Surrogate-model predictions

| Crystal | Method | Remark | Work of separation W_sep [J/m^2] |
|---|---|---|---|
| C2/c Cu6Sn5(110) on Pmmn TaNi3(100) | ML-estimated r²SCAN+rVV10 | - | 2.9 |
| BaSiF₆(101̄0)/c-BN(100) junction | ML-estimated r²SCAN+rVV10 | - | 0.6 |
| MgPd(110)/HfMo₂(110) junction | ML-estimated r²SCAN+rVV10 | - | 3.4 |
| PdTe(101̄0)/TaB(010) junction | ML-estimated r²SCAN+rVV10 | - | 3.5 |
| HfIr₃(111)/Ge₄As₂Te₇(0001) junction | ML-estimated r²SCAN+rVV10 | this method failed a lab check: work of separation | 1.9 |
| Ag₂BaGeS₄(110)/LiTa₃O₈(110) junction | ML-estimated r²SCAN+rVV10 | - | 0.6 |
| Pnnm CrB4(101) on P42/nmc HfO2(001) | ML-estimated r²SCAN+rVV10 | this method failed a lab check: work of separation | 1.3 |
| Ir₃Si(101)/YbIn(111) junction | ML-estimated r²SCAN+rVV10 | - | 3.4 |
| ZrTe(101̄0)/CsS(101) junction | ML-estimated r²SCAN+rVV10 | this method failed a lab check: work of separation | 0.3 |
| Ca(110)/MnAl(201) junction | ML-estimated r²SCAN+rVV10 | - | 1.9 |
| ScTaO₄(111̄)/BaTe₂(112) junction | ML-estimated r²SCAN+rVV10 | - | 1 |
| FeNi₃(110)/HgF₂(111) junction | ML-estimated r²SCAN+rVV10 | this method failed a lab check: work of separation | 2.6 |
| YPO₄(100)/SrAu₂O₄(112) junction | ML-estimated r²SCAN+rVV10 | - | 0.6 |
| Fddd TiGe2(010) on P-3m1 CaI2(0001) | ML-estimated r²SCAN+rVV10 | this method failed a lab check: work of separation | 0.2 |
| Ca(001) in contact with V-terminated V₃Si(001) | ML-estimated r²SCAN+rVV10 | this method has passed no lab check, and failed one on pairs that react | 2 |
| K₂MgH₄(001)/As₂Te₃(001) junction | ML-estimated r²SCAN+rVV10 | - | 0.3 |
| LuMg(110)/Hf₅Te₄(110) junction | ML-estimated r²SCAN+rVV10 | - | 1.7 |
| Co(0001) in contact with Y-terminated YB₂(0001) | ML-estimated r²SCAN+rVV10 | this method has passed no lab check, and failed one on pairs that react | 3.4 |
| Tc(101̄0)/TaO₂(110) junction | ML-estimated r²SCAN+rVV10 | - | 2.4 |
| P2/c InTaO4(010) on P2/c Lu2WO6(101) | ML-estimated r²SCAN+rVV10 | - | 2.3 |
| Pt₂Si₃(0001)/PdGe(111) junction | ML-estimated r²SCAN+rVV10 | - | 2.4 |
| NaBr(100)/KMgH₃(100) junction | ML-estimated r²SCAN+rVV10 | - | 0.2 |
| Na₂Se(111)/LiTaO₃(112̄0) junction | ML-estimated r²SCAN+rVV10 | - | 0.5 |
| YbSi₂(112̄0)/SnO₂(110) junction | ML-estimated r²SCAN+rVV10 | this method failed a lab check: work of separation | 1.7 |
| I4/mcm Hf2Ge(101) on P6/mmm TiB2(0001) | ML-estimated r²SCAN+rVV10 | - | 4.5 |
| Ni₂B(110)/SrNb₄O₆(001) junction | ML-estimated r²SCAN+rVV10 | - | 1.7 |
| CoGe₂(110)/RhTe(101̄0) junction | ML-estimated r²SCAN+rVV10 | - | 1.6 |
| Ni₃Si(111)/MgB₂(101̄1) junction | ML-estimated r²SCAN+rVV10 | - | 3.6 |
| NiAl(110)/cubic TaN(100) junction | ML-estimated r²SCAN+rVV10 | - | 2.4 |
| Mo₂GaC(0001)/GaAs(111)A junction | ML-estimated r²SCAN+rVV10 | this method failed a lab check: work of separation | 2.9 |
| Ta₅B₆(010)/HfRu(110) junction | ML-estimated r²SCAN+rVV10 | - | 5.4 |
| ZrB₂(0001)/Pd₇Se₂(100) junction | ML-estimated r²SCAN+rVV10 | - | 4.3 |